the CuAu(101)/corundum-structured Ga2O3(11−20) interface was studied in ML-r²SCAN+rVV10 with HSE06 band edges, where its n-type barrier height equals 0.86 eV.